Wherever a method is named below, the value is a machine-learned estimate of what it would give, not a calculation or measurement. Some random noise has been added.

The ML-HSE06 result for the pairing energy (isolated neutral defects minus neutral pair, positive if bound) of a single Sc interstitial with Sb at a site normally held by Ga as its nearest neighbour in InGaAs2 is 0.6 eV.
For a system consisting of vanadium at an interstitial site directly beside an interstitial S atom in zinc-blende GaSb, the ML-HSE06 pair stabilization energy (energy saved by combining two neutral defects into a neutral complex) is 1.40 eV.
The pairwise binding energy for the centre in monoclinic HfO2 resulting from the capture of the Ti_i defect by a vacant O site (remark: all defects neutral), according to ML-HSE06, is about 1.1 eV.
If ML-HSE06 is used for bulk 2H-WS2 containing B at an interstitial site and C substituting for S as nearest neighbours, the resulting pair stabilization energy (energy saved by combining two neutral defects into a neutral complex) is 2.61 eV.
ML-HSE06 | the first-neighbour pair formed by a single W atom replacing Mo and the Sc-on-Mo substitution in MoS2 (P63/mmc) (remark: all defects neutral) | defect-pair binding energy | 0.73 eV
The ML-HSE06 data give the defect-pair binding energy for α-quartz SiO2 containing a single B interstitial and the Pd interstitial as nearest neighbours (remark: all defects neutral) as about 3.49 eV.
Result for interstitial Pd next to an extra H atom between lattice sites in θ-Al2O3 (remark: all defects neutral), ML-HSE06 level, defect-defect binding energy: about 1.5 eV.
With exchange and correlation described by ML-HSE06, the pairwise binding energy for rutile TiO2 with the Al interstitial sitting right next to the Cr interstitial (remark: all defects neutral) is about -0.2 eV.
The table lists the ML-HSE06 pairwise binding energy for a defect pair in Al2O3 (C2/m) with the Cd-on-Al substitution next to a single B interstitial (remark: all defects neutral) as 6.46 eV.
With exchange and correlation described by ML-HSE06, the binding energy (cost of moving the two defects far apart, all species neutral) for a complex of the N-on-S substitution and a single Mo adatom at nearest-neighbour separation in monolayer WS2 is 2.83 eV.
Within the ML-HSE06 approximation, the pairwise binding energy for substitutional Zr on the Ti site and O at an interstitial site in adjacent positions in the TiO2 (I41/amd) lattice (remark: all defects neutral) takes the value 0.12 eV.
The ML-HSE06 pair binding energy (neutral charge states, negative if unbound) for As occupying one S site and Sb substituting for S side by side in bulk 2H-WS2 is 0.5 eV.
Applied to a complex of one Cl atom in an interstitial position and the Fe_i defect at nearest-neighbour separation in rutile TiO2, ML-HSE06 gives the neutral-pair binding energy as 2.80 eV.
Entry for substitutional Cl on the Te site next to an interstitial Li atom in zinc-blende CdTe: ML-HSE06 pairing energy (isolated neutral defects minus neutral pair, positive if bound) = about 0.7 eV.
Estimated binding energy for a single Sb atom replacing N and Mn substituting for Si in adjacent positions in the β-Si3N4 lattice (remark: all defects neutral) (ML-HSE06): about 2.4 eV.
The ML-HSE06 pairwise binding energy for HfSiO4 (I41/amd) containing substitutional Pt on the Hf site and a vacancy left by a missing Si atom as nearest neighbours (remark: all defects neutral) is 1.8 eV.
The predicted neutral-state binding energy for interstitial O directly beside the Co_Hf substitutional defect in HfO2 (P21/c), using ML-HSE06, is 1.1 eV.
